Task: estimate the ML-r2SCAN+rVV10 result for the AgMg(110)/molybdenum disilicide-type WSi₂(101) interface (remark: this method failed a lab check).
Answer: separation work 2.32 J m⁻²